Machine-learning estimates, not calculations

[ML-predicted r2SCAN+rVV10] rock-salt NaH(100) deposited on rhombohedral IrF3(10-11): W_sep = 2.45 J m⁻²